amorphous Sb42Ge7Se51 was studied in ML-r²SCAN+rVV10 (remark: a learned potential made the glass), where its formation energy equals -0.13 eV/atom.

Within ML-r²SCAN+rVV10, amorphous Ge12Se59Te29 (remark: a learned potential made the glass) is found to have a formation energy of -0.01 eV/atom.

amorphous Ti46Si28Cu26 was studied in ML-DFT-r2SCAN (remark: a learned potential made the glass), where its formation energy equals -0.34 eV/atom.

Within ML-r²SCAN+rVV10, amorphous 60.1HfO2–22.7Al2O3–17.2SiO2 (mol%) (remark: a learned potential made the glass) is found to have a formation energy of -3.44 eV/atom.

Within ML-r²SCAN+rVV10, amorphous Ge54H11N17O18 (mass density 2.040 g cm⁻³) (remark: a learned potential made the glass) is found to have a formation energy of -0.44 eV/atom.

amorphous 94.2Al2O3–5.8SrO (mol%) was studied in ML-r²SCAN+rVV10 (remark: a learned potential made the glass), where its formation energy equals -3.23 eV/atom.

Within ML-r²SCAN+rVV10, amorphous Si96Mg4 oxynitride with 73% N (remark: a learned potential made the glass) is found to have a formation energy of -1.51 eV/atom.

Within ML-r²SCAN+rVV10, amorphous Fe93Sr7 oxide (remark: a learned potential made the glass) is found to have a formation energy of -2.09 eV/atom.

Ca53B27Fe20 glass was studied in ML-DFT-r2SCAN (remark: a learned potential made the glass), where its formation energy equals 0.01 eV/atom.

Within ML-r²SCAN+rVV10, amorphous 41.7HfO2–19Al2O3–27.4TiO2–11.9SrO (mol%) (remark: a learned potential made the glass) is found to have a formation energy of -3.47 eV/atom.

amorphous Y0.86Zr0.08Mg0.06O0.954N0.371 was studied in ML-r²SCAN+rVV10 (remark: a learned potential made the glass), where its formation energy equals -3.10 eV/atom.

amorphous 69.3SiO2–15.7B2O3–15P2O5 (mol%) was studied in ML-r²SCAN+rVV10 (remark: a learned potential made the glass), where its formation energy equals -2.69 eV/atom.

amorphous As19Te66Se15 was studied in ML-r²SCAN+rVV10 (remark: a learned potential made the glass), where its formation energy equals 0.10 eV/atom.

amorphous 43TeO2–16.3Al2O3–29.1SrO–11.6TiO2 (mol%) was studied in ML-r²SCAN+rVV10 (remark: a learned potential made the glass), where its formation energy equals -2.41 eV/atom.

Within ML-r²SCAN+rVV10, amorphous Zn34Sb24Cu22Sn20 oxide (remark: a learned potential made the glass) is found to have a formation energy of -1.58 eV/atom.

Within ML-r²SCAN+rVV10, amorphous 77.3SiO2–13.5Y2O3–9.2B2O3 (mol%) (remark: a learned potential made the glass) is found to have a formation energy of -3.09 eV/atom.

Within ML-r²SCAN+rVV10, amorphous 61.3Bi2O3–38.7CaO (mol%) (remark: a learned potential made the glass) is found to have a formation energy of -1.62 eV/atom.

Within ML-DFT-r2SCAN, amorphous Ca62Zr32H6 (remark: a learned potential made the glass) is found to have a formation energy of 0.12 eV/atom.

Within ML-r²SCAN+rVV10, amorphous 81HfO2–19ZrO2 (mol%) (remark: a learned potential made the glass) is found to have a formation energy of -3.72 eV/atom.

amorphous Si58C30H12 (mass density 2.661 g cm⁻³) was studied in ML-r²SCAN+rVV10 (remark: a learned potential made the glass), where its formation energy equals 0.17 eV/atom.

amorphous 55Nb2O5–37La2O3–8B2O3 (mol%) was studied in ML-r²SCAN+rVV10 (remark: a learned potential made the glass), where its formation energy equals -3.21 eV/atom.

Within ML-r²SCAN+rVV10, amorphous Si53N31C16 (mass density 2.972 g cm⁻³) (remark: a learned potential made the glass) is found to have a formation energy of -0.45 eV/atom.

Within ML-r²SCAN+rVV10, amorphous 81SiO2–19GeO2 (mol%) (remark: a learned potential made the glass) is found to have a formation energy of -2.72 eV/atom.

Within ML-r²SCAN+rVV10, amorphous Si0.44Al0.33Ca0.23O0.466N0.76 (remark: a learned potential made the glass) is found to have a formation energy of -1.98 eV/atom.